amorphous Hf57Si23Zr20 oxynitride with 47% N | ML-r²SCAN+rVV10 (remark: a learned potential made the glass) | tensile modulus: 154 GPa
monolayer antimonene on Cu(100) | ML-r²SCAN+rVV10 with HSE06 band edges (remark: this method failed a lab check) | electron Schottky barrier: 0.74 eV